# Approximate values from a learned model for possibly hypothetical materials

Crystal & Theory & Remark & Ideal work of separation [J m⁻²] \\
\hline
Mg(0001)/γ-LiAlO2-type LiAlO2(100) interface & ML-r²SCAN+rVV10 & this method failed a lab check & 0.31 \\
Al3Sc(111)/TaN(001) (rock salt type) interface & ML-r²SCAN+rVV10 & this method failed a lab check & 2.18 \\
Ta(110) on Ta-ended TaN(0001) (tungsten carbide structure) & ML-r²SCAN+rVV10 & this method failed a lab check & 5.82 \\
Ga(010)/baryte-type BaSO4(001) interface & ML-r²SCAN+rVV10 & this method failed a lab check & 0.33 \\
Co(0001) on WB(112) (α-MoB structure) & ML-r²SCAN+rVV10 & this method failed a lab check & 4.37 \\
Al3Sc(111)/Ta-terminated TaN(0001) (ε-TaN type) interface & ML-r²SCAN+rVV10 & this method failed a lab check & 4.53 \\
W(110)/TaN(001) (rock salt type) interface & ML-r²SCAN+rVV10 & this method failed a lab check & 3.99 \\
Cu(001) on Ti2N(111) (anti-rutile structure) & ML-r²SCAN+rVV10 & this method failed a lab check & 2.86 \\
Mo(110)/trigonal boria-type B2O3(01−11) interface & ML-r²SCAN+rVV10 & this method failed a lab check & 0.78 \\
Na(110)/scheelite-type LiYF4(101) interface & ML-r²SCAN+rVV10 & this method failed a lab check & 0.33 \\
CuAu(101)/B-terminated aluminium diboride-type VB2(0001) interface & ML-r²SCAN+rVV10 & this method failed a lab check & 2.79 \\
Ag(001)/rhenium diboride-type ReB2(11−20) interface & ML-r²SCAN+rVV10 & this method failed a lab check & 2.79 \\